Machine-learning estimates, not calculations

{"formula": "β-Ga2O3", "sg": "C2/m", "case": "nearest-neighbor pair of a K interstitial and Zn in place of one Ga atom", "xc": "ML-HSE06", "remark": "shallow levels aren't counted", "energy of the +1/0 transition above the valence band top [eV]": 0.58}
{"formula": "m-HfO2", "case": "first-neighbour pair formed by Nb at a site normally held by Hf and a single Cu interstitial", "xc": "ML-estimated HSE06", "remark": "shallow levels aren't counted", "+2/+1 level, VBM-referenced [eV]": 3.43}
{"formula": "wurtzite AlN", "sg": "P63mc", "case": "nearest-neighbor pair of substitutional Mn on the Al sublattice and La on the Al site", "xc": "ML-estimated HSE06", "remark": "shallow levels aren't counted", "energy of the +2/+1 transition above the valence band top [eV]": 0.68}
{"formula": "HfZrO4", "sg": "Pc", "case": "Si_O substitution next to a Co_i interstitial, an ordered alloy", "xc": "ML-predicted HSE06", "remark": "shallow levels aren't counted", "+1/-1 thermodynamic level (from VBM) [eV]": 3.36}